The numbers that follow are not calculations or measurements: all are machine-learned estimates of what the specified method would give. Some random noise has been added.

ML-r2SCAN predicts the interfacial dopant segregation energy for substitutional In at the SiGe(001) face beneath a layer of a-SiO$_{1.22}$N$_{0.52}$ (remark: an idealized interface; a learned potential made the glass) to be -0.7 eV.
As for interstitial Mn at the interface of ZrRh$_{3}$ on Si(001) (remark: an idealized interface), the segregation energy (energy change on moving the dopant from inside the semiconductor to its most stable interface site) with ML-r2SCAN comes out at about -2.2 eV.
The entry for a F dopant on an O site neighboring a N dopant on an O site (FO–NO) in zircon-type HfSiO4 records the ML-HSE06 Eb (> 0 is attractive) for neutral pair from neutral constituents as 4.9 eV.
This section concerns As on a host lattice site located at the SiGe(110)/YSi boundary (remark: an idealized interface), whose segregation energy per dopant atom in ML-r2SCAN is about -1.0 eV.
Property: pair binding energy (energy released on pairing) for neutral defects; system: Na in an interstitial position neighboring a Cr atom occupying an Al lattice site in θ-aluminum(III) oxide; ML-HSE06 value: 1.22 eV.
The value we adopt for the ML-HSE06 total vacancy-dopant binding energy of a vacant site bordered by three N and one Te in substitutional positions in diamond-cubic Ge (Fd-3m, no. 227) (remark: all defects neutral) is 8.0 eV.
ML-HSE06 predicts the binding energy Eb for neutral defects (> 0 is attractive) for the boron–chlorine complex (B_i–Cl_i) in zinc-blende AlAs to be 2.5 eV.
